Compound; Space group; System; Theory; Remark; Result
Ta3B4 on AlN(0001); -; -; ML-r²SCAN with HSE06 band edges; this method failed a lab check; electron barrier 2.83 eV
C9H16O5Si2; C2/c; hydrogen vacancy, in the growth that favours it most; ML-r²SCAN with HSE06 band edges; further charges may be stable; formation energy with Fermi level in mid gap 1.87 eV